1. Pnma Ni2Ge(100) on P21/c SrNb2O6(010): ML-r2SCAN+rVV10 (remark: this method failed a lab check) work of separation 1.2 J m-2
2. In0.25Ga0.75As0.3125P0.6875–InxAl1−xP (x = 0.25) heterointerface, pseudomorphic on GaP(001): ML-HSE06 + spin-orbit coupling (remark: this method failed a lab check) conduction band step from In0.25Ga0.75As0.3125P0.6875 to In0.25Al0.75P -0.4 eV
3. cubic PuZr5Si7Sb3Ir in Fm-3m, #225, (111) slab: an ML model of the study of adsorption in HSE06 (starting from r2SCAN's structures) H adsorption energy (HSE06) -0.7 eV
4. monoclinic K2W2O7 in C2/m, #12, (110) slab: ML-r2SCAN E_vac − E_VBM 6.9 eV